the GaAs0.375P0.625/In0.625Al0.375As interface grown on GaAs(001) was studied in ML-HSE06 with spin–orbit coupling (remark: this method failed a lab check), where its electron barrier from the first layer into the second equals -0.28 eV. Within ML-r²SCAN, Mg4Mn3SbPt4O24 (P4/mmm) is found to have a predicted band gap of 0.00 eV.